{"formula": "hexagonal BiPtLi", "sg": "P6_3/mmc", "case": "(10-12) slab", "xc": "ML-DFT-r2SCAN", "energy of oxygen adsorption with the regularized-restored SCAN (r²SCAN) functional [eV]": 0.20}
{"formula": "monoclinic KN2SO2F5", "sg": "P2_1/m", "case": "(011) slab", "xc": "an ML model of the study of adsorption in HSE06 (starting from r²SCAN's structures)", "H adsorption energy (HSE06) [eV]": 0.47}
{"formula": "monoclinic CuTa4C", "sg": "C2/m", "case": "(10-1) slab", "xc": "an ML model of the study of adsorption in HSE06 (starting from r²SCAN+rVV10's structures)", "S adsorption energy (HSE06) [eV]": -3.44}
{"formula": "tetragonal GaMg4Ca5", "sg": "P4/mmm", "case": "(001) slab", "xc": "an ML model of the study of adsorption in HSE06+D4 (starting from r²SCAN+rVV10's structures)", "CO adsorption energy (HSE06+D4) [eV]": -1.58}
{"formula": "tetragonal Ru2NpSi2", "sg": "I4/mmm", "case": "(101) slab", "xc": "an ML model of the study of adsorption in HSE06 (starting from r²SCAN's structures)", "energy of adsorption of CO from the Heyd–Scuseria–Ernzerhof (HSE06) functional [eV]": -2.27}
{"formula": "hexagonal Sc5Y10Ge12", "sg": "P6_3/mcm", "case": "(10-10) slab", "xc": "ML-RPBE", "DFT-RPBE adsorption energy E_ads of N [eV]": -1.81}
{"formula": "monoclinic Si2Se3", "sg": "C2/m", "case": "(105) slab", "xc": "an ML model of the study of adsorption in HSE06 (starting from r²SCAN+rVV10's structures)", "S adsorption energy (HSE06) [eV]": 0.89}
{"formula": "cubic Laves phase Rh2Sr", "case": "(311) slab", "xc": "ML-DFT-r2SCAN", "energy of sulfur adsorption with the regularized-restored SCAN (r²SCAN) functional [eV]": -3.28}
{"formula": "monoclinic B3Sn2Si", "sg": "P2_1/c", "case": "(010) slab", "xc": "an ML model of the study of adsorption in HSE06+D4 (starting from r²SCAN+rVV10's structures)", "HSE06+D4 adsorption energy of oxygen [eV]": -0.45}
{"formula": "monoclinic AuCuSb4", "sg": "P2_1/c", "case": "(102) slab", "xc": "ML-RPBE", "DFT-RPBE adsorption energy E_ads of H [eV]": 0.29}
{"formula": "orthorhombic BiSnTb", "sg": "Cmcm", "case": "(010) slab", "xc": "ML-RPBE", "DFT-RPBE adsorption energy E_ads of N [eV]": 0.05}
{"formula": "YTi2Pt9", "sg": "P4/mmm", "case": "(001) surface", "xc": "ML-RPBE", "DFT-RPBE adsorption energy E_ads of H [eV]": -0.56}